Machine-learning estimates, not calculations

At the surrogate HSE06 level, a complex of a La atom occupying a Hf site and a Cu_i interstitial in Hf0.5Zr0.5O2 in hafnia's polar orthorhombic form, with Hf and Zr in alternate (001) planes shows a E_B (neutral) of 4.58 eV.
At the ML-HSE06 level, a Ga_Cu substitution next to Nb at a Cu site in cuprite Cu2O (remark: shallow levels aren't counted) shows a transition level below conduction band (+1/0) of 0.41 eV.
At the ML-predicted HSE06 level, Si on N's site next to interstitial F in wurtzite GaN (P63mc) (remark: shallow levels aren't counted) shows a ε(+4/+2) above the valence band maximum of 0.52 eV.
According to ML-predicted HSE06, a complex of substitutional Re on the Be sublattice and an O atom at an interstitial site in wurtzite BeO (remark: shallow levels aren't counted) has a transition level above valence band (+3/+2) of 1.44 eV.
According to estimated r2SCAN, Mo_In with a neighbouring V_In carrying total charge 0 in InP (F-43m) (zinc-blende) has a hopping barrier for long-range diffusion of 1.95 eV.
At the ML-HSE06 level, In on Ga's site next to Zn on Ga's site in β-Ga2O3 shows an energy lowering upon pairing, In_Ga(0) + Zn_Ga(+1) → In_Ga–Zn_Ga(+1) of 0.01 eV.
At the estimated HSE06 level, a complex of a lutetium atom occupying a germanium site and substitutional tin on the germanium sublattice in rutile GeO2 (remark: shallow levels aren't counted) shows a transition level below conduction band (0/-1) of 3.1 eV.
At the estimated HSE06 level, a N_i interstitial beside a scandium atom occupying a hafnium site in monoclinic HfO2 (remark: shallow levels aren't counted) shows a transition level above valence band (-2/-4) of 3.94 eV.
At the estimated HSE06 level, the 1NN complex of one Ta atom in place of a host Mo atom with N at an interstitial site in 2H-MoS2 shows a fixed-charge binding energy (q = -1) of 0.21 eV.
At the surrogate HSE06 level, the Ga-on-Al substitution next to the I-on-O substitution in α-Al2O3 (remark: shallow levels aren't counted) shows a +3/+2 charge-state transition energy above the VBM of 0.51 eV.
According to estimated r2SCAN, C_N with a neighbouring V_N with charge 0 in Si2N2O (orthorhombic) has a long-range migration barrier of 4.46 eV.
At the ML-estimated HSE06 level, the nearest-neighbour configuration of substitutional Sb on the Zn site and C at an interstitial site in wurtzite ZnO (P63mc) shows an energy released by the reaction Sb_Zn(+2) + C_i(+1) → Sb_Zn–C_i(+3) of -0.06 eV.
According to surrogate HSE06, K_i in charge state +1 in SnO2 (P42/mnm) (rutile) has an activation energy for migration of 0.3 eV.
According to ML-r2SCAN, Nb interstitial with charge +5 in In2O3 (bixbyite) has a migration barrier of 1.68 eV.
At the estimated HSE06 level, a nearest-neighbor pair of a F interstitial and N in place of one Si atom in 4H-SiC shows a binding energy of the pair in charge state +2 of 0.79 eV.
According to ML-HSE06, a Sr atom occupying a B site next to an extra, interstitial H atom in cubic BN has a binding energy for Sr_B(0) + H_i(+1) → Sr_B–H_i(+1) of 1.92 eV.
At the ML-HSE06 level, the Zn-on-Ti substitution immediately neighbouring Ge at a site normally held by Ti in rutile (TiO2) shows a pair binding energy at total charge -2 of -0.01 eV.
At the ML-predicted HSE06 level, a nearest-neighbor pair of an extra, interstitial N atom and substitutional Al on the N sublattice in wurtzite AlN shows a defect-pair binding energy for Al_N(+4) + N_i(+1) → Al_N–N_i(+5) of 1.93 eV.
At the ML-HSE06 level, sulfur migration by the interstitial mechanism in GaP (F-43m) (zinc-blende, charge +1) shows a hopping barrier for long-range diffusion of 1.26 eV.
According to ML-estimated HSE06, the Ag_Ga-S_O complex in crystalline InGaZnO4, with Ga and Zn ordered in rows (remark: shallow levels aren't counted) has a depth of the +2/0 level below the CBM of 1.53 eV.
According to ML-r2SCAN, interstitial Ag atoms in charge state +1 in C (Fd-3m) (diamond-cubic) has a long-range migration barrier of 2.33 eV.
According to ML-HSE06, a Si atom occupying a Zr site beside a Cu atom occupying a Zr site in monoclinic ZrO2 has a binding energy of the +2 complex of 0.68 eV.
At the surrogate HSE06 level, a vacancy on the O sublattice paired with a single Cu interstitial at nearest-neighbour distance in α-quartz SiO2 (remark: shallow levels aren't counted) shows a transition level above valence band (+4/+3) of 0.42 eV.
According to surrogate HSE06, the As_B-Te_As complex in c-BAs (remark: shallow levels aren't counted) has a +1/0 transition level relative to the CBM (downward) of 0.07 eV.